Task: estimate the ML-r²SCAN result for Sr2AlPd3 (Cm).
Answer: bulk modulus 65 GPa